Surrogate-model predictions for possibly hypothetical materials (not first-principles results).

Calculations on BeO(10-10) with a Ti2GaN(0001) overlayer with ML-r²SCAN+rVV10 (remark: this method failed a lab check) yield a W_sep of 1.59 J m-2.
Calculations on monolayer BiOCl on Ir(100) with ML-r²SCAN+rVV10 with HSE06 band edges (remark: this method failed a lab check) yield a Schottky barrier height for electrons of -0.01 eV.
Calculations on Be2Ge2AsN3 [C2] with ML-HSE06 with spin-orbit coupling where it matters, over all directions yield a conduction-band effective mass of 0.39 m0.
With ML-r²SCAN+U, we obtain for Co2F5 [Cc] a bulk elastic modulus of 56 GPa.
With ML-HSE06 hybrid DFT, we obtain for BaCoSeO5 [C2/c] an optical dielectric constant of 3.40.
Calculations on the (201) surface of Ba2Ti3O8 [P21/c] with ML-r2SCAN meta-GGA yield an ionization energy of 5.79 eV.
With ML-r2SCAN meta-GGA, we obtain for the (10-11) surface of K3Ag8Hg [P63/mmc] an E_surf of 0.53 J m-2.
Calculations on amorphous As64Ge21Co15 oxide with ML-r²SCAN+rVV10 (remark: a learned potential made the glass) yield a density of 4.11 g/cc.
With ML-r2SCAN meta-GGA, we obtain for the (001) surface of Hf3Zr2Co2 [C2/m] an E_surf of 1.84 J m-2.
Calculations on monolayer GeS on Mg(0001) with ML-r²SCAN+rVV10 yield an unrelaxed separation energy per unit area of 0.69 J m-2.
Calculations on NiB on diamond(110) with ML-r²SCAN with HSE06 band edges (remark: this method failed a lab check) yield a Schottky barrier height for electrons of 4.43 eV.
Calculations on Ba3Zn [P63/mmc] with ML-DFT (PBEsol) yield a bulk elastic modulus of 12.4 GPa.
With ML-r2SCAN meta-GGA, we obtain for BaNiSi [P213] an enthalpy of formation of -0.51 eV/atom.
Calculations on Y3ScPt2In2Ge [Amm2] with ML-r2SCAN meta-GGA yield an enthalpy of formation of -1.06 eV/atom.
With ML-r²SCAN+rVV10, we obtain for the monolayer WS2/WSi2(110) interface an unrelaxed separation energy per unit area of 0.69 J m-2.
With ML-r²SCAN+D3, we obtain for Ge16S69Si15 glass (remark: a learned potential made the glass) a ΔEf of -0.41 eV/atom.
With ML-r²SCAN with HSE06's shift, we obtain for Al0.48Hf0.39Y0.13OxNy glass (N/(N+O) = 0.47) (remark: a learned potential made the glass; this method failed a lab check) an estimated Tauc gap energy ET of 3.74 eV.
With ML-r²SCAN+rVV10, we obtain for S85Ta15 glass (remark: a learned potential made the glass) an elastic modulus (E) of 16.3 GPa.
With ML-r2SCAN meta-GGA, we obtain for Y3Cu4Ge4 [Immm] an enthalpy of formation of -0.68 eV/atom.
Calculations on C6Cl4BrN3 [P21/c] with ML-r²SCAN+rVV10 yield a valence-band hole effective mass of 5.3 m0.
Calculations on Se63Si19Te18 glass with an ML model of a learned potential yield a density of 3.88 g/cc.
Calculations on amorphous Al14Sb21Se65 with an ML model of a learned potential yield a density of 4.70 g/cc.
With ML-r²SCAN on a learned potential's paths, we obtain for O migration by the vacancy mechanism in Nd3ErO6 [Ia-3] (charge: -2, path: the easiest) a diffusion barrier of 0.87 eV.
With ML-r²SCAN+rVV10, we obtain for KYZnTe3 [Cmcm] (at T = 300 K) a monoisotopic lattice thermal conductivity of 1.17 W m-1 K-1.
Calculations on the (110) surface of Rb2LiCrF6 [Fm-3m] with ML-r²SCAN+U yield an E_surf of 0.50 J m-2.
Calculations on K4Ag2S5Cl4 [Cmcm] with ML-r2SCAN meta-GGA yield an ε_elec from r2SCAN of 3.50.
Calculations on the monolayer InSe/NiAl(110) interface with ML-r²SCAN+rVV10 with HSE06 band edges (remark: this method failed a lab check) yield a Schottky barrier height for electrons of 0.49 eV.
With ML-r2SCAN meta-GGA, we obtain for RbBa4Zr4N8F [P4/nmm] (remark: without LO-TO splitting) a highest optical phonon frequency at Γ of 765 cm-1.
With ML-HSE06, on the structure from r²SCAN+U, we obtain for Li4CuNi3(AsO4)4 [Pm] an optical dielectric constant of 3.31.
With ML-r²SCAN+rVV10, we obtain for SnO2-GeO2-ZnO-WO3 glass (29 mol% GeO2, 24 mol% ZnO and 12 mol% WO3, balance SnO2) (remark: a learned potential made the glass) an energy of formation of -1.77 eV/atom.
With ML-r²SCAN+rVV10, we obtain for Ta2O5-SiO2-Al2O3 glass (40.5 mol% Ta2O5 and 12.2 mol% Al2O3, balance SiO2) (remark: a learned potential made the glass) a density of 5.29 g/cc.
Calculations on the junction between β-ScxIn1−xGaO3 (x = 0.75) and β-Al0.5In0.25Ga1.25O3, strained to β-Al1.25In0.25Ga0.5O3 (−201) with an ML model of a dielectric-dependent hybrid with spin–orbit coupling (remark: this method failed a lab check) yield a valence-band edge of the first layer above that of the second layer of -0.01 eV.